amorphous SiO2/HfO2 interface modified by an oxide layer of 75 at.% Nd and 25 at.% Y on a cation basis by ML-r2SCAN (remark: a learned potential made the glass; this method failed a lab check; the HfO2 is largely crystalline) -> Vt shift -0.54 V
amorphous SiO2/HfO2 with a mixed-oxide dipole layer (50% Ga, 50% Nb, 3.6×10¹⁴ cations/cm²) by ML-r2SCAN (remark: a learned potential made the glass; this method failed a lab check; the HfO2 is largely crystalline) -> Vt shift 0.00 V
amorphous SiO2/HfO2 interface modified by an oxide layer of 75 at.% Ca and 25 at.% Ce on a cation basis by ML-r2SCAN (remark: a learned potential made the glass; this method failed a lab check; the HfO2 is largely crystalline) -> Vt shift -0.75 V
amorphous SiO2/HfO2 with an oxide layer of 75% Ce and 25% Ge by ML-r2SCAN (remark: a learned potential made the glass; this method failed a lab check; the HfO2 is largely crystalline) -> Vt shift -0.47 V
amorphous SiO2/HfO2 interface modified by an oxide layer of 75 at.% Th and 25 at.% B on a cation basis by ML-r2SCAN (remark: a learned potential made the glass; this method failed a lab check; the HfO2 is largely crystalline) -> Vt shift -0.38 V
amorphous SiO2/HfO2 interface modified by an oxide layer of 75 at.% P and 25 at.% Ag on a cation basis by ML-r2SCAN (remark: a learned potential made the glass; this method failed a lab check; the HfO2 is largely crystalline) -> Vt shift -0.79 V
amorphous SiO2/HfO2 interface modified by an oxide layer of 75 at.% V and 25 at.% Sn on a cation basis by ML-r2SCAN (remark: a learned potential made the glass; this method failed a lab check; the HfO2 is largely crystalline) -> Vt shift -0.18 V
amorphous SiO2/HfO2 with an oxide layer of 75% In and 25% Al by ML-r2SCAN (remark: a learned potential made the glass; this method failed a lab check; the HfO2 is largely crystalline) -> Vt shift -0.10 V
amorphous SiO2/HfO2 interface modified by an oxide layer of 75 at.% Y and 25 at.% Nb on a cation basis by ML-r2SCAN (remark: a learned potential made the glass; this method failed a lab check; the HfO2 is largely crystalline) -> Vt shift -0.28 V
amorphous SiO2/HfO2 interface modified by an oxide layer of 75 at.% Ta and 25 at.% In on a cation basis by ML-r2SCAN (remark: a learned potential made the glass; this method failed a lab check; the HfO2 is largely crystalline) -> Vt shift -0.16 V
amorphous SiO2/HfO2 interface modified by an oxide layer of 75 at.% Ti and 25 at.% Cs on a cation basis by ML-r2SCAN (remark: a learned potential made the glass; this method failed a lab check; the HfO2 is largely crystalline) -> Vt shift -0.65 V
amorphous SiO2/HfO2 interface modified by an oxide layer of 75 at.% Pr and 25 at.% Sr on a cation basis by ML-r2SCAN (remark: a learned potential made the glass; this method failed a lab check; the HfO2 is largely crystalline) -> Vt shift -0.80 V